ML estimates for possibly hypothetical materials (not first-principles results).

[ML-HSEsol] K₁₆Mg₇SnGe₈Se₃₂ [P1]: estimated electronic band gap = 2.5 eV